yttrium bismuth oxide Y3BiO7 (P-1), yttrium antisite on the bismuth site (Y_Bi) | ML-DD-RSH-CAM (remark: further charges may be stable) | charge-state transition level (0/−) referenced to the VBM: 1.48 eV